Properties predicted by machine learning (not first-principles results)

According to an ML model of a dielectric-dependent hybrid with spin–orbit coupling, β-Al1.25Ga0.75O3/β-Al0.75In0.5Ga0.75O3 on β-Ga2O3(−201) (remark: this method failed a lab check) has a ΔE$_c$ (β-Al$_{0.75}$In$_{0.5}$Ga$_{0.75}$O$_3$ relative to β-Al$_{1.25}$Ga$_{0.75}$O$_3$) of -0.84 eV.

At the ML-HSE06 with spin–orbit coupling level, InAs0.0625Sb0.9375/InP on Ge(110) (remark: this method failed a lab check) shows a ΔE$_c$ (InP relative to InAs$_{0.0625}$Sb$_{0.9375}$) of 0.44 eV.